Approximate values from a learned model for known or invented materials (not simulated directly).

According to ML-r2SCAN+rVV10, amorphous Hf59Ge41 oxide (remark: a learned potential made the glass) has a density (d) of 7.21 g/cm3. According to ML-r2SCAN+rVV10, amorphous B41Si29Al23Ag7 oxide (remark: a learned potential made the glass) has a density (d) of 2.45 g/cm3. At the ML-r2SCAN+rVV10 level, amorphous Al0.78In0.18Ti0.04O1.52 (remark: a learned potential made the glass) shows a density (d) of 3.96 g/cm3. According to ML-DFT-r2SCAN, Al15Nb33Ni52 glass (remark: a learned potential made the glass) has a density (d) of 7.97 g/cm3. According to ML-r2SCAN+rVV10, amorphous Al0.54B0.21Ge0.15Ti0.1O1.625 (remark: a learned potential made the glass) has a density (d) of 3.23 g/cm3. According to ML-r2SCAN+rVV10, amorphous As9Se23Te46Zr22 (remark: a learned potential made the glass) has a density (d) of 5.27 g/cm3. According to ML-r2SCAN+rVV10, amorphous Sb36Ge13Si16S35 (remark: a learned potential made the glass) has a density (d) of 3.99 g/cm3. According to ML-r2SCAN+rVV10, amorphous In0.41Zn0.39Ga0.2O1.305 (remark: a learned potential made the glass) has a density (d) of 6.13 g/cm3. According to ML-r2SCAN+rVV10, amorphous Si57Al43 oxynitride with 5% N (remark: a learned potential made the glass) has a density (d) of 2.57 g/cm3. At the ML-r2SCAN+rVV10 level, amorphous Y48Hf41La11 oxynitride with 45% N (remark: a learned potential made the glass) shows a density (d) of 7.08 g/cm3. According to ML-r2SCAN+rVV10, amorphous In32Se23Si21Te24 (remark: a learned potential made the glass) has a density (d) of 5.08 g/cm3. At the ML-r2SCAN+rVV10 level, amorphous Ge20S27Sb53 (remark: a learned potential made the glass) shows a density (d) of 5.10 g/cm3. At the ML-DFT-r2SCAN level, Al14Ti67W19 glass (remark: a learned potential made the glass) shows a density (d) of 7.01 g/cm3. At the ML-r2SCAN+rVV10 level, amorphous Ag10Ge5Se74Te11 (remark: a learned potential made the glass) shows a density (d) of 5.04 g/cm3. According to ML-r2SCAN+rVV10, amorphous Si0.8Zr0.11Sr0.09O1.91 (remark: a learned potential made the glass) has a density (d) of 2.75 g/cm3. According to ML-r2SCAN+rVV10, amorphous B22Ti15Te47S16 (remark: a learned potential made the glass) has a density (d) of 4.49 g/cm3. According to ML-r2SCAN+rVV10, amorphous Hf81S17Te2 oxide (remark: a learned potential made the glass) has a density (d) of 8.00 g/cm3. At the ML-DFT-r2SCAN level, amorphous Co74Hf20B6 (remark: a learned potential made the glass) shows a density (d) of 10.67 g/cm3. At the ML-r2SCAN+rVV10 level, amorphous Ge8Sb5S87 (remark: a learned potential made the glass) shows a density (d) of 2.39 g/cm3. At the ML-r2SCAN+rVV10 level, amorphous Ta0.42Hf0.26Si0.24Al0.08O2.17 (remark: a learned potential made the glass) shows a density (d) of 6.39 g/cm3. At the ML-r2SCAN+rVV10 level, amorphous Al62Pb38 oxynitride with 16% N (remark: a learned potential made the glass) shows a density (d) of 5.52 g/cm3. According to ML-r2SCAN+rVV10, amorphous Si0.72Al0.18Ge0.1O1.91 (remark: a learned potential made the glass) has a density (d) of 2.45 g/cm3. At the ML-r2SCAN+rVV10 level, amorphous N60Hf40 oxide (remark: a learned potential made the glass) shows a density (d) of 5.60 g/cm3. At the ML-DFT-r2SCAN level, amorphous Zr65Fe19In16 (remark: a learned potential made the glass) shows a density (d) of 6.95 g/cm3.